CeAsO4F (space group Pnma, no. 62), (101) surface plane, from the bulk band edges
functional: ML-HSE06
E_vac − E_VBM: 9.4 eV

V2Te9 (space group C2/c, no. 15), (010) surface plane, from the bulk band edges
functional: ML-HSE06
E_vac − E_VBM: 5.1 eV

AlN/Zn0.875Cd0.125O heterojunction (substrate: GaN(10−10))
functional: ML-HSE06 + SOC
remark: this method failed a lab check
valence-band offset (AlN minus Cd0.125Zn0.875O): -0.7 eV

melt-quenched amorphous Ta0.47Si0.27La0.26O2.1
functional: ML-r²SCAN+rVV10
remark: a learned potential made the glass
density (d): 6.1 g/cm3